Estimates from a network trained on simulations for materials that may not exist (not calculations):

Q: What does ML-r²SCAN with HSE06 band edges give for Se(P) in Ca3Ge2P4 [P21/c] (in the growth that favours it most) (remark: further charges may be stable)?
A: The defect formation energy at mid-gap is 0.71 eV.